Estimates, from a fitted model

ML-estimated coefficient of thermal conductivity [W m⁻¹ K⁻¹]
Ta2S2O11 5.3
SrBe2Zn3As4 2.88
MgSnAs2 5.6
Li2RhLuF8 1.59
LiH6BrO5 0.96
Gd0.01Lu0.99Ag 38.3
SrEu2Ti3P2O14 1.85
Li4MgAs2 3.77
K2Ga12Se19 1.15
Sn3Ir 9.1
Cu3NbS1.36Se2.64 2.63
CrSH (Pmmn, no. 59) 6.5
MgP2Sn 7.8
La2Pt2O7 5.3
NdCuSeO 2.22
ScSnTe3 1.10